Hf12La5Ca15 (#2) / ML-r²SCAN / B0 30.5 GPa
amorphous Al54Si31Sc12Mg3 oxynitride with 30% N / an ML model of a learned potential / mass density ρm 2.97 g/cc
SnZn2Nb3Ca2O10 (#14) / ML-r²SCAN+U / B0 135 GPa
Y3Al5S12 (Ia-3d), (100) surface / ML-r²SCAN+rVV10 / ionization energy 6.26 eV
AlGaP (Al fraction 0.5)–GaAsP (P fraction 0.1875) heterointerface on GaAs(001) / ML-HSE06 with spin–orbit coupling (remark: this method failed a lab check) / valence-band offset (Al0.5Ga0.5P minus GaAs0.8125P0.1875) -0.55 eV
HgBaF6 (#166), (10-14) face / ML-r²SCAN / E_surf 0.25 J m-2
largely disordered Re3Ca on top of a-Al2O3 / ML-r²SCAN (remark: a learned potential made the glass) / unrelaxed work of separation 3.71 J m-2
Sc2Y3GdSe6O3 (#129), native oxygen interstitial (O_{i}) / ML-HSE (remark: further charges may be stable) / acceptor ionization energy (0/−1) 0.87 eV
amorphous Sc63Al20Ti17 oxynitride with 65% N / ML-r²SCAN (remark: a learned potential made the glass) / static relative permittivity 23.0
Hf27.2Si4.7Al1.7O66.4 glass / ML-r²SCAN+rVV10 (remark: a learned potential made the glass) / formation energy -3.59 eV per atom
GaAsP (P fraction 0.3125)–AlGaP (Al fraction 0.75) heterointerface on GaAs(001) / ML-HSE06 with spin–orbit coupling (remark: this method failed a lab check) / valence-band offset (GaAs0.6875P0.3125 minus Al0.75Ga0.25P) 0.67 eV
Pt8Ni2Cr (#12) / ML-r²SCAN / E_form -0.15 eV per atom
Ta7Pa2Mg9LiO32 (#33) / ML-r²SCAN / static εr 24.0
Na3LiO2 (Ibam), Gd on Na's site / ML-HSE (remark: further charges may be stable; 4f levels left out) / (+1/0) donor level above the valence band 4.09 eV
lithium niobite (#160) / ML-r²SCAN+rVV10 / electron band mass 2.04 m_0
Y–Si–O–N glass (23.7 at.% Y, 17.9 at.% Si, 32.7 at.% O and 25.7 at.% N) / ML-r²SCAN (remark: a learned potential made the glass) / static relative permittivity 15.3
Sr2(CN2)ICl (Cm) / ML-HSE / predicted electronic band gap 5.22 eV
Gd14Ta5Ge14Ir7C3 (#156) / ML-r²SCAN / Drude plasma energy ħΩ_p 1.75 eV
Ti–Si–Ta–Y–O–N glass (16.6 at.% Ti, 15.2 at.% Si, 2.5 at.% Ta, 1.1 at.% Y, 51.8 at.% O and 12.9 at.% N) / ML-HSE (remark: a learned potential made the glass) / predicted band gap (tail states included) 3.23 eV
Gd2Cs2SeS3 (#156) / ML-HSE / predicted electronic band gap 2.76 eV
Ta4B3SbO16 (P4mm), (001) surface / ML-r²SCAN / E_surf 0.60 J m-2
SnTiHf (#186) / ML-r²SCAN / bulk resistivity at room temperature 49 μΩ·cm
NiAg4Se3 (#13), (121) face / ML-RPBE / RPBE adsorption energy of C 4.07 eV
AlAgSr (#44) / ML-r²SCAN / B0 46.1 GPa
Nb3Be on top of a-Al2O3 / ML-r²SCAN (remark: a learned potential made the glass) / unrelaxed work of separation 2.78 J m-2
molybdenum (#229), selenium dissolved at low concentration / ML-r²SCAN / enthalpy of solution from the pure element 1.50 eV
Al3Pd3SiP2 (P-62m) / ML-r²SCAN+rVV10 / E_form -0.51 eV per atom
HfN(100) [Fm-3m] on top of CsBr(110) [Pm-3m] / ML-r²SCAN+rVV10 with HSE06 band edges (remark: this method failed a lab check) / barrier height ΦBn 0.66 eV
PbZr0.5Ti0.5O3/PbSnO3 on Ba0.5Ca0.5SnO3(001) / an ML model of a dielectric-dependent hybrid with spin–orbit coupling (remark: this method failed a lab check) / conduction-band offset (PbSnO3 minus PbZr0.5Ti0.5O3) -0.41 eV
SnTe3O8 (#206) / ML-HSE / electronic dielectric constant 4.05
Hf-terminated HfB2(0001) covered by Pt3Sn(111) / ML-r²SCAN+rVV10 (remark: this method failed a lab check) / interfacial work of separation 5.03 J m-2
UCa2K2O6 (#12) / ML-HSE / predicted electronic band gap 4.32 eV